Estimates from a network trained on simulations for materials that may not exist

beryllium(0001) on top of nickel germanide (011) (MnP type) | ML-r²SCAN+rVV10 (remark: this method failed a lab check) | work of interfacial separation per unit area: 2.21 J m-2
Bi(0001) on Sr-ended SrHfO3(101) (orthorhombic perovskite structure) | ML-r²SCAN+rVV10 (remark: this method failed a lab check) | work of interfacial separation per unit area: 0.38 J m-2
tungsten(110) on top of Ti-terminated lead titanate (100) (tetragonal perovskite type) | ML-r²SCAN+rVV10 (remark: this method failed a lab check) | work of interfacial separation per unit area: 2.28 J m-2
Pt$_{3}$Sn(111) on top of sodium chloride (001) (rock salt type) | ML-r²SCAN+rVV10 (remark: this method failed a lab check) | work of interfacial separation per unit area: 0.42 J m-2
magnesium(0001) on top of dimolybdenum carbide (101) (ζ-Fe2N type) | ML-r²SCAN+rVV10 (remark: this method failed a lab check) | work of interfacial separation per unit area: 2.60 J m-2
iridium(001) on top of tantalum monoboride (101) (CrB type) | ML-r²SCAN+rVV10 (remark: this method failed a lab check) | work of interfacial separation per unit area: 5.50 J m-2
rhodium(001) on top of tungsten monoboride (112) (α-MoB type) | ML-r²SCAN+rVV10 (remark: this method failed a lab check) | work of interfacial separation per unit area: 5.11 J m-2
titanium aluminide (101) on top of titanium nitride (110) (rock salt type) | ML-r²SCAN+rVV10 (remark: this method failed a lab check) | work of interfacial separation per unit area: 3.46 J m-2
lithium(110) on top of aluminum fluoride (10$\bar{1}$0) (rhombohedral trifluoride type) | ML-r²SCAN+rVV10 (remark: this method failed a lab check) | work of interfacial separation per unit area: 0.91 J m-2
Cd(0001) on HfO2(101) (tetragonal zirconia structure) | ML-r²SCAN+rVV10 (remark: this method failed a lab check) | work of interfacial separation per unit area: 0.51 J m-2
sodium(110) on top of yttrium monosilicide (111) (CrB type) | ML-r²SCAN+rVV10 (remark: this method failed a lab check) | work of interfacial separation per unit area: 0.88 J m-2
Pt3Sn(111) on YAlO3(010) (orthorhombic perovskite structure) | ML-r²SCAN+rVV10 (remark: this method failed a lab check) | work of interfacial separation per unit area: 1.89 J m-2
magnesium(0001) on top of tungsten disilicide (001) (molybdenum disilicide type) | ML-r²SCAN+rVV10 (remark: this method failed a lab check) | work of interfacial separation per unit area: 2.16 J m-2
Pt(001) on InTaO4(010) (wolframite structure) | ML-r²SCAN+rVV10 (remark: this method failed a lab check) | work of interfacial separation per unit area: 1.42 J m-2
lead(111) on top of divanadium carbide (111) (ζ-Fe2N type) | ML-r²SCAN+rVV10 (remark: this method failed a lab check) | work of interfacial separation per unit area: 2.02 J m-2
AgMg(110) on top of yttrium monosilicide (111) (CrB type) | ML-r²SCAN+rVV10 (remark: this method failed a lab check) | work of interfacial separation per unit area: 1.73 J m-2
potassium(110) on top of MoN-terminated molybdenum mononitride (11$\bar{2}$0) (δ-MoN type) | ML-r²SCAN+rVV10 (remark: this method failed a lab check) | work of interfacial separation per unit area: 1.08 J m-2
platinum(111) on top of thorium dioxide (111) (fluorite type) | ML-r²SCAN+rVV10 (remark: this method failed a lab check) | work of interfacial separation per unit area: 1.32 J m-2
calcium(111) on top of molybdenum disilicide (001) (molybdenum disilicide type) | ML-r²SCAN+rVV10 (remark: this method failed a lab check) | work of interfacial separation per unit area: 2.47 J m-2
strontium(111) on top of barium oxide (001) (rock salt type) | ML-r²SCAN+rVV10 (remark: this method failed a lab check) | work of interfacial separation per unit area: 0.52 J m-2
Pb(111) on CaWO4(112) (scheelite structure) | ML-r²SCAN+rVV10 (remark: this method failed a lab check) | work of interfacial separation per unit area: 0.34 J m-2
CuPd(110) on LaOBr(001) (matlockite structure) | ML-r²SCAN+rVV10 (remark: this method failed a lab check) | work of interfacial separation per unit area: 0.58 J m-2
CuPd(110) on top of lead(II) oxide (001) (litharge type) | ML-r²SCAN+rVV10 (remark: this method failed a lab check) | work of interfacial separation per unit area: 1.07 J m-2
CuZn(110) on top of zirconium nitride (001) (rock salt type) | ML-r²SCAN+rVV10 (remark: this method failed a lab check) | work of interfacial separation per unit area: 2.17 J m-2